Output of a DFT surrogate for possibly hypothetical materials

Na6(SO4)2ClF (Fm-3m) by ML-r2SCAN => conduction-band effective mass 0.54 m₀
cubic Sn(NO3)2 (P213) by ML-r²SCAN+rVV10 => conduction-band effective mass 12.0 m₀
monoclinic Cs2BaP2O7 (P21/c) by ML-HSE06 with spin-orbit coupling where it matters, over all directions => conduction-band effective mass 0.47 m₀
NaCa2Al2H11 (I4/mmm) by ML-r2SCAN => conduction-band effective mass 0.53 m₀
CaMgSc2Al2Ge2O12 (P-1) by ML-r2SCAN => conduction-band effective mass 0.54 m₀
monoclinic Ce2SbH4Br5Cl8 (C2/c) by ML-r²SCAN+rVV10 => conduction-band effective mass 48 m₀
trigonal Fr2SeO3 (P-3m1) by ML-r²SCAN+rVV10 => conduction-band effective mass 1.72 m₀
Lu2NbAl2B3O12 (P63/mmc) by ML-r2SCAN => conduction-band effective mass 5.6 m₀
orthorhombic Ba5GeSb2 (C2221) by ML-r²SCAN+rVV10 => conduction-band effective mass 0.52 m₀
C30H32N2O2S2Si2 (P-1) by ML-r²SCAN+rVV10 => conduction-band effective mass 5.3 m₀
orthorhombic Sr2La3Cr3Ti2O15 (Cmmm) by ML-r²SCAN+U => conduction-band effective mass 2.26 m₀
tetragonal K2Ac2P2O (I4/mmm) by ML-r2SCAN => conduction-band effective mass 0.31 m₀
monoclinic Na3Ni(CO3)(PO4) (P21/m) by ML-r²SCAN+U => conduction-band effective mass 24.0 m₀
Ra3O2(PO4) (Cm) by ML-r2SCAN => conduction-band effective mass 5.3 m₀
orthorhombic Zn3(BO3)2 (Pnnm) by ML-r²SCAN+rVV10, without spin-orbit coupling, over all directions => conduction-band effective mass 0.41 m₀
orthorhombic Sc4Mo2O9F3 (Amm2) by ML-r²SCAN+U => conduction-band effective mass 2.12 m₀